Surrogate-model predictions (not calculations)

Task: estimate the ML-r2SCAN result for amorphous 71SiO2-14.8P2O5-14.2K2O (mol%) (remark: a learned potential made the glass).
Answer: static dielectric constant 5.01

Task: estimate the ML-r²SCAN+rVV10 result for LiSrIF2 [P2_1/m].
Answer: electron effective mass 0.51 m0

Task: estimate the ML-r2SCAN result for Y3NiIr [C2/m].
Answer: room-temperature resistivity 80 uOhm cm

Task: estimate the ML-r2SCAN result for CuAlAs4 [P4_1].
Answer: low-frequency dielectric constant 14.2

Task: estimate the ML-r²SCAN+rVV10 result for a stack of two Sc2SbTe2 monolayers (remark: this method failed a lab check).
Answer: ideal work of separation 0.351 J/m²

Task: estimate the ML-r²SCAN+rVV10 with HSE06 band edges result for Li vacancy in Li18Cd11Sn9SbHS39 [P1] (in the growth that favours it most) (remark: further charges may be stable).
Answer: E_form (EF at midgap) 0.57 eV

Q: What does ML-r2SCAN give for LaYCu2GeSi [P3m1]?
A: The Drude plasma frequency is 2.34 eV.

Q: What does ML-r2SCAN give for N in the Pt matrix (T = 500 K)?
A: The free energy of grain boundary segregation is -0.40 eV.

Q: What does ML-r2SCAN give for Ti3Ru4Al [Pmm2]?
A: The predicted band gap is 0.00 eV.

Q: What does an ML model of a dielectric-dependent hybrid + SOC give for the Y0.5Bi0.5Al0.5Lu0.5O3/Ba0.5Sr0.5Hf0.75Ti0.25O3 interface on SrTiO3(001) (remark: this method failed a lab check)?
A: The ΔEc (Ba0.5Sr0.5Hf0.75Ti0.25O3 relative to Y0.5Bi0.5Al0.5Lu0.5O3) is -0.75 eV.

Q: What does ML-r2SCAN give for Y4NiS3 [I4/mmm]?
A: The modulus of rigidity is 51 GPa.

Q: What does ML-RPBE give for a (10-1) slab of Ni3Zn4 [C2/m]?
A: The ΔE_N (RPBE) is 0.67 eV.

Task: estimate the ML-r²SCAN+rVV10 result for Fm-3m Ag(100) on Fm-3m NaI(110) (remark: this method failed a lab check).
Answer: work of separation W_sep 0.48 J/m²

Task: estimate the ML-r²SCAN+rVV10 result for the Pb_Ga + Ga_Pb antisite pair in RbPbGaTe3 [Cmcm] (charge: 0).
Answer: total energy change on exchanging the positions of two nearby atoms 0.90 eV

Task: estimate the ML-RPBE result for a (100) slab of YIrAs [I4_1md].
Answer: DFT-RPBE CO adsorption energy -1.89 eV

Task: estimate the ML-r²SCAN+U+rVV10 result for Fe2MoS3O3 [P2_1/c].
Answer: modulus of rigidity 30.1 GPa